# Values estimated by a neural network for possibly hypothetical materials

ML-DFT (r2SCAN) predicts that the Ba-Co-In compound Ba3Co3In8 in #71 has an intraband plasma frequency of 2.13 eV. ML-DFT (r2SCAN) gives the Y-Co-Ni compound Y2Co15Ni2 in #143 a ΔHf of -0.06 eV atom⁻¹. ML-DFT (r2SCAN) gives C10H12F2O2S in #4 (remark: without LO-TO splitting) a highest-frequency Γ mode without LO–TO splitting of 3078 cm⁻¹. ML-r2SCAN+rVV10 gives (H3O)ZnI2Cl in P-3m1 a ΔHf of -0.82 eV atom⁻¹.